{"compound": "In₀.₂₅Al₀.₇₅As₀.₇₅P₀.₂₅/Al₀.₆₈₇₅Ga₀.₃₁₂₅As₀.₄₃₇₅P₀.₅₆₂₅ heterostructure (substrate: GaAs(001))", "method": "ML-HSE06 + SOC", "remark": "this method failed a lab check", "electron barrier from the first layer into the second [eV]": -0.1}
{"compound": "Al₀.₁₈₇₅Ga₀.₈₁₂₅As/In₀.₀₆₂₅Al₀.₈₁₂₅Ga₀.₁₂₅As heterostructure (substrate: GaSb(001))", "method": "ML-HSE06 + SOC", "remark": "this method failed a lab check", "electron barrier from the first layer into the second [eV]": 0.5}
{"compound": "InSb/Al0.5625Ga0.4375Sb on GaSb(001)", "method": "ML-HSE06 + SOC", "remark": "this method failed a lab check", "electron barrier from the first layer into the second [eV]": 0.6}
{"compound": "Si₀.₃₄₃₇₅Ge₀.₆₅₆₂₅/In₀.₂₅Ga₀.₇₅As heterostructure (substrate: Si₀.₇₁₈₇₅Ge₀.₂₈₁₂₅(001))", "method": "ML-HSE06 + SOC", "remark": "this method failed a lab check", "electron barrier from the first layer into the second [eV]": -0.1}
{"compound": "GaSb/Hg₀.₁₈₇₅Cd₀.₈₁₂₅Se heterostructure (substrate: GaSb(001))", "method": "ML-HSE06 + SOC", "remark": "this method failed a lab check", "electron barrier from the first layer into the second [eV]": -0.8}
{"compound": "InP/In₀.₁₈₇₅Al₀.₈₁₂₅N heterostructure (substrate: GaN(0001))", "method": "ML-HSE06 + SOC", "remark": "this method failed a lab check", "electron barrier from the first layer into the second [eV]": 0.7}
{"compound": "GaAs/Al₀.₁₈₇₅Ga₀.₈₁₂₅As heterostructure (substrate: InP(001))", "method": "ML-HSE06 + SOC", "remark": "this method failed a lab check", "electron barrier from the first layer into the second [eV]": 0.1}
{"compound": "Si₀.₁₅₆₂₅Ge₀.₈₄₃₇₅/Si₀.₉₃₇₅Sn₀.₀₆₂₅ heterostructure (substrate: Si₀.₇₅Ge₀.₂₅(110))", "method": "ML-HSE06 + SOC", "remark": "this method failed a lab check", "electron barrier from the first layer into the second [eV]": -0.3}
{"compound": "In₀.₁₂₅Ga₀.₈₇₅N/In₀.₁₂₅Al₀.₈₇₅N heterostructure (substrate: AlN(0001))", "method": "ML-HSE06 + SOC", "remark": "this method failed a lab check", "electron barrier from the first layer into the second [eV]": 1.0}
{"compound": "Hg₀.₁₈₇₅Zn₀.₈₁₂₅Se/AlAs heterostructure (substrate: AlAs(110))", "method": "ML-HSE06 + SOC", "remark": "this method failed a lab check", "electron barrier from the first layer into the second [eV]": 0.5}
{"compound": "Hg₀.₄₃₇₅Mg₀.₅₆₂₅S₀.₄₃₇₅Te₀.₅₆₂₅/InAs₀.₉₃₇₅Sb₀.₀₆₂₅ heterostructure (substrate: GaSb(001))", "method": "ML-HSE06 + SOC", "remark": "this method failed a lab check", "electron barrier from the first layer into the second [eV]": -0.6}
{"compound": "In₀.₆₂₅Ga₀.₃₇₅Sb/In₀.₂₅Ga₀.₇₅As heterostructure (substrate: In₀.₃₇₅Al₀.₆₂₅As(001))", "method": "ML-HSE06 + SOC", "remark": "this method failed a lab check", "electron barrier from the first layer into the second [eV]": -0.3}
{"compound": "ZnSe0.25Te0.75/AlAs on InP(001)", "method": "ML-HSE06 + SOC", "remark": "this method failed a lab check", "electron barrier from the first layer into the second [eV]": -0.4}
{"compound": "In₀.₉₃₇₅Ga₀.₀₆₂₅As/GaAs₀.₀₆₂₅Sb₀.₉₃₇₅ heterostructure (substrate: InP(110))", "method": "ML-HSE06 + SOC", "remark": "this method failed a lab check", "electron barrier from the first layer into the second [eV]": 0.8}
{"compound": "GaAs/In₀.₃₁₂₅Ga₀.₆₈₇₅P₀.₉₃₇₅Sb₀.₀₆₂₅ heterostructure (substrate: In₀.₅Ga₀.₅P(001))", "method": "ML-HSE06 + SOC", "remark": "this method failed a lab check", "electron barrier from the first layer into the second [eV]": 0.2}
{"compound": "In₀.₁₂₅Ga₀.₈₇₅As/Al₀.₂₅Ga₀.₇₅P heterostructure (substrate: GaP(001))", "method": "ML-HSE06 + SOC", "remark": "this method failed a lab check", "electron barrier from the first layer into the second [eV]": 0.1}